Estimates for ideal, clean interfaces

Crystal & Theory & Remark & W$_{sep}$ [J/m2] \\
\hline
hexagonal hafnium (0001)/cubic LuIr$_{2}$ (100) & estimated r2SCAN+rVV10 & - & 4.7 \\
hexagonal pentatitanium trisilicide (10$\bar{1}$0)/cubic strontium oxide (100) & estimated r2SCAN+rVV10 & this method failed a lab check: work of separation & 1.65 \\
rhombohedral copper indium oxide (11$\bar{2}$0)/rhombohedral boron (01$\bar{1}$2) & estimated r2SCAN+rVV10 & - & 3.11 \\
hexagonal nickel arsenide (10$\bar{1}$0)/cubic bismuth silicon oxide (110) & estimated r2SCAN+rVV10 & this method failed a lab check: work of separation & 0.74 \\
cubic HfW$_{2}$ (111)/tungsten (111) [Im$\bar{3}$m] & estimated r2SCAN+rVV10 & - & 5.81 \\
tetragonal Gd$_{2}$BiO$_{2}$ (001)/cubic iridium (110) & estimated r2SCAN+rVV10 & - & 3.89 \\
tetragonal Sr$_{2}$Nb$_{5}$O$_{9}$ (001)/cubic actinium (110) & estimated r2SCAN+rVV10 & - & 2.08 \\
orthorhombic SRO (010)/orthorhombic bismuth metasilicate (100) & estimated r2SCAN+rVV10 & this method failed a lab check: work of separation & 2.11 \\
trigonal tantalum hemicarbide (01$\bar{1}$1)/orthorhombic copper germanium telluride (010) & estimated r2SCAN+rVV10 & - & 1.88 \\
cubic YNi$_{2}$ (100)/trigonal MgBe$_{2}$N$_{2}$ (0001) & estimated r2SCAN+rVV10 & this method failed a lab check: work of separation & 1.62 \\
orthorhombic dinickel silicide (100)/cubic silicon (110) & estimated r2SCAN+rVV10 & this method failed a lab check: work of separation & 3.57 \\
orthorhombic SrNbO$_{3}$ (101)/orthorhombic germanium selenide (001) & estimated r2SCAN+rVV10 & this method failed a lab check: work of separation & 0.85 \\
tetragonal barium triselenide (001)/rhombohedral barium hexafluorogermanate (01$\bar{1}$2) & estimated r2SCAN+rVV10 & - & 0.56 \\
cubic niobium-germanium (110)/hexagonal rhenium (0001) & estimated r2SCAN+rVV10 & - & 4.76 \\
P-3m1 HfSe2(0001) on Fdd2 Ba3P4(010) & estimated r2SCAN+rVV10 & - & 0.58 \\
orthorhombic RuGa$_{2}$ (001)/rhombohedral iron borate (0001) & estimated r2SCAN+rVV10 & - & 1.57 \\